Crystal & Space group & System & Theory & Remark & Result \\
\hline
Bi4 O4 Se3 & Amm2, #38 & - & ML-HSE & - & estimated bandgap energy 1.18 eV \\
neodymium metaborate (10-1) on top of gallium arsenide (110) & - & - & ML-r²SCAN+rVV10 & this method failed a lab check & separation work 0.37 J/m^2 \\
fcc Al & - & dilute Ru impurity & ML-r²SCAN & - & heat of solution with respect to the pure elemental solute -1.84 eV \\
β-AlIn0.5Ga0.5O3–β-(Al0.25Ga0.75)2O3 heterointerface, strained to β-Al0.5Ga1.5O3 (001) & - & - & an ML model of a dielectric-dependent hybrid with spin–orbit coupling & this method failed a lab check & CBO (β-Al0.5Ga1.5O3 relative to β-AlIn0.5Ga0.5O3) 0.31 eV \\
Ti–Mg–Na–O glass (26.8 at.% Ti, 7.8 at.% Mg, 2.6 at.% Na and 62.8 at.% O) & - & - & ML-r²SCAN+rVV10 & a learned potential made the glass & elastic modulus (E) 117 GPa \\
platinum(111)–1L-arsenene interface & - & - & ML-r²SCAN+rVV10 & - & rigid work of separation 1.91 J/m^2 \\
film of a-Nb0.9Sm0.1O1.75N0.44 on 4H-SiC & - & - & ML-r²SCAN with hybrid band edges & a learned potential made the glass; this method failed a lab check; 4f levels left out & conduction band offset (Nb0.9Sm0.1O1.75N0.44 relative to 4H-SiC) -0.63 eV \\
Ag2Ba3Mn3FePd(AsO4)2(PO4)4 & C2 & - & ML-r²SCAN+U & - & estimated bandgap energy 1.03 eV \\
Hf27.9Sc6.5O65.6 glass & - & - & ML-r²SCAN with HSE06's shift & a learned potential made the glass; this method failed a lab check & estimated E_Tauc 5.46 eV \\
Al3 Fe1 Mg3 P8 Rb4 Zn1 (100) & Cmcm, #63 & from the bulk band edges & ML-r²SCAN & - & ionization potential 3.08 eV \\
amorphous Al36Sr25Ta22Si17 oxide & - & - & ML-r²SCAN & a learned potential made the glass & form. energy -3.14 eV/atom \\
Ba1 Bi2 Cs1 O6 (111) & Fm-3m, #225 & - & ML-r²SCAN+rVV10 & - & γ_surf 0.90 J/m^2 \\
Ge3 Rh2 Zr1 (110) & Pn-3m, #224 & - & ML-RPBE & - & RPBE adsorption energy of H -0.24 eV \\
Ag4 Hf3 S8 & P4_332, #212 & native Ag interstitial (Ag_i) & ML-DD-RSH-CAM & further charges may be stable & acceptor ionization energy (1−/0) 2.47 eV \\
B2 O6 Sr3 & C2/m, #12 & - & ML-r²SCANh & - & estimated bandgap energy 5.15 eV \\
As4 Cd1 H6 P8 Te2 & P2_1/c, #14 & - & ML-r²SCAN+rVV10 & - & conduction-band effective mass 1.05 m_0 \\
SiGe (56.25% Ge)–SiGe (3.125% Ge) heterointerface, strained to Si0.6875Ge0.3125 (001) & - & - & ML-HSE06 with spin–orbit coupling & this method failed a lab check & VBO (Si0.4375Ge0.5625 relative to Si0.96875Ge0.03125) 0.42 eV \\
F1 K1 O6 Te3 (21-34) & R-3, #148 & from the bulk band edges & ML-HSE & - & ionization potential 6.80 eV \\
B19 NbPt & - & - & ML-r²SCAN, from the Fermi surface & - & directionally averaged Drude plasma energy 5.87 eV \\
TiCu2Al–4H-SiC(0001) interface & - & - & ML-r²SCAN & - & interface energy per unit area 1.96 J/m^2 \\
amorphous Si76Ti24 oxide & - & - & ML-r²SCAN & a learned potential made the glass & form. energy -2.94 eV/atom \\
K1 Lu7 Se14 Zn3 (102) & I-4, #82 & - & ML-r²SCAN+rVV10 & - & ionization potential 5.37 eV \\
zinc oxide–Mg0.3125Cd0.0625Zn0.625O heterointerface, strained to ZnO (10−10) & - & - & ML-HSE06 with spin–orbit coupling & this method failed a lab check & CBO (Mg0.3125Cd0.0625Zn0.625O relative to ZnO) 0.23 eV \\
Cu2 O8 V3 & C2/m, #12 & - & ML-r²SCAN+U & without LO-TO splitting & highest optical phonon frequency at Γ 749 cm-1 \\
glassy MoP (atomic ratio Mo:P = 85:15) & - & - & ML-r²SCAN & a learned potential made the glass & energy of formation from the elements 0.07 eV/atom \\
Ca1 Mg2 P4 Sr3 & Cmc2_1, #36 & - & ML-r²SCAN+rVV10 & - & mean κ_lat at 300 K with no phonon–isotope scattering (r2SCAN phonon BTE) 2.72 W/(m K) \\
In1 Nb12 Te16 & Cm, #8 & - & ML-r²SCAN+rVV10 & - & bulk modulus B_0 68 GPa \\
PuTeI6 & P-31m & - & ML-r²SCAN+rVV10 & - & hole effective mass 3.07 m_0 \\
Co1 Ga3 Ir2 Mg6 & P-4m2, #115 & - & ML-r²SCAN & - & formation enthalpy -0.30 eV/atom \\
Cs1 K1 Mg3 S4 & Cc, #9 & - & ML-r²SCAN & - & hole effective mass 2.82 m_0 \\
film of a-Dy0.7Si0.3O1.65 on 4H-SiC & - & - & ML-r²SCAN with hybrid band edges & a learned potential made the glass; this method failed a lab check; 4f levels left out & conduction band offset (Dy0.7Si0.3O1.65 relative to 4H-SiC) 1.00 eV \\
Na4Sc3Ti3HO12 & P-43n & - & ML-r²SCAN & - & estimated bandgap energy 3.86 eV \\